Wherever a method is named below, the value is a machine-learned estimate of what it would give, not a calculation or measurement. Some random noise has been added.

In the case of the complex formed by interstitial Co and Sb at the Se position in cubic ZnSe, the binding energy (positive if they attract) (between neutral defects) from surrogate HSE is 2.2 eV.
Entry for the O–Al complex (O_i–Al_Zn) in cubic zinc(II) selenide: surrogate HSE binding energy of the complex (neutral defects, positive means attraction) = about 2.7 eV.
Based on surrogate HSE, the interstitial trapping energy for diamond cubic Si (Fd-3m) containing an extra Au atom between lattice sites attached to a vacancy whose nearest neighbours include four P (remark: all defects neutral) is estimated at 3.8 eV.
Method: surrogate r²SCAN; property: relaxed interfacial work of separation; structure: the Al(111)/MoSi$_2$(101) (molybdenum disilicide structure) stack with Ti at a dose of 1.1e15 cm^-2 between the layers (remark: not checked against measurements); value: 3.5 J/m².
Question: For a vacancy of In next to Bi on Ga's site in InGaZnO4 (P2/m, an ordered alloy), what is the binding energy of the complex (positive means attraction) for neutral defects in surrogate HSE? Answer: 3.69 eV.
For the V$_3$Ge/Si(111) interface with Sn at a site normally held by Si (remark: an idealized interface), the solute segregation energy (energy with the dopant at its preferred interface site less that with it in the semiconductor) at the surrogate r²SCAN level of theory is about -0.2 eV.
The surrogate r²SCAN functional places the relaxed film-substrate work of separation for Ti(0001) on NbO(110) (niobium monoxide structure) with S at an areal density of 8.0 nm^-2 where the two meet (remark: not checked against measurements) at 2.23 J/m².
